ML estimates for materials that may not exist (not first-principles results)

amorphous niobium aluminum tungsten bismuth oxide (Al/(Nb+Al+W+Bi) = 0.31, W/(Nb+Al+W+Bi) = 0.17, Bi/(Nb+Al+W+Bi) = 0.08)
functional: ML-r2SCAN meta-GGA
remark: a learned potential made the glass
static dielectric constant: 13.5

orthorhombic Si2N2O(110) covered by monoclinic ScNbO4(110), coincidence cell 2
functional: ML-r2SCAN+rVV10 with HSE06 band edges
valence offset (film less substrate): -1.46 eV

Al2B2HgO7 in R-3c, silicon incorporated on the boron sublattice
functional: ML-DD-RSH-CAM
remark: further charges may be stable
transition level above valence band (0/-1): 5.68 eV

MgTeIr4Ga2 in P4/mmm
functional: ML-r2SCAN meta-GGA
formation energy: -0.22 eV/atom

Bi2Nb2O9Sr in C2/m
functional: ML-HSE06 hybrid DFT
electronic permittivity: 5.09

(1 1 0)-oriented In2MgN3Y9 surface in Pm-3m
functional: ML-r2SCAN meta-GGA
surface energy: 1.31 J/m2

CoInPd6 in P4/mmm
functional: ML-r2SCAN meta-GGA
shear modulus: 48.8 GPa

ordered ZnS0.5Se0.5 in P2/m
functional: ML-HSEsol
electronic permittivity: 5.61

1L Sb2Te3 contacted by Pd(111)
functional: ML-r2SCAN+rVV10 with HSE06 band edges
remark: this method failed a lab check
electron barrier: 0.02 eV

AsTbTe in Pnma, 300 K
functional: ML-r2SCAN meta-GGA
isotopically pure lattice thermal conductivity: 4.9 W/(m K)

a-Ge–As–Sb–Se (12 at.% Ge, 28 at.% As, 18 at.% Sb and 42 at.% Se)
functional: ML-r2SCAN+rVV10
remark: a learned potential made the glass
density: 4.86 g/cm³

CrFe4Ge5Nb10 in R-3m
functional: ML-r2SCAN meta-GGA
plasma frequency: 2.12 eV

Fm-3m CeO2(110) on Fm-3m Al(111), fit 3
functional: ML-r2SCAN+rVV10
remark: this method failed a lab check
work of separation: 2.12 J/m²

BaNb2(PO4)3 in Cc
functional: ML-HSE06, on the structure from r2SCAN+U
electronic permittivity: 3.35

(2 1 0)-oriented InRu5Sc2Si2 surface in P4/mbm
functional: ML-r2SCAN+rVV10
surface energy: 2.40 J/m2

Hf4MgO32Sb8Zn3 in P-4m2
functional: ML-r2SCAN meta-GGA
hole mass: 4.2 m_e

As4GaY3 in Pm-3m
functional: ML-r2SCAN meta-GGA
bulk modulus: 77 GPa

LiTaO3(11−20)/Hf(0001) interface
functional: ML-r2SCAN+rVV10 with HSE06 band edges
electron barrier: 0.85 eV

KNaNbNpO6 in Cm
functional: ML-r2SCAN meta-GGA
hole mass: 7.8 m_e

Ge4Mo2Si4Tc in I4/m
functional: ML-r2SCAN, quasi-harmonic to first order
mean linear thermal expansion at 300 K by r2SCAN: 8.6 10⁻⁶/K

ScFe4Sn6 in I-42m
functional: ML-r2SCAN meta-GGA
predicted band gap: 0.00 eV

CdI2-type PdTe2(0001)/fcc Cu(110), coincidence cell 3
functional: ML-r2SCAN+rVV10
remark: this method failed a lab check
work of separation: 1.82 J/m²

junction between AlSb and Cd0.9375Mg0.0625Se0.8125Te0.1875, strained to GaSb (110)
functional: ML-HSE06 + SOC
remark: this method failed a lab check
electron barrier from the first layer into the second: -1.14 eV

Cu3HgTe2 in C2/m
functional: ML-HSE06 hybrid DFT
predicted band gap: 0.00 eV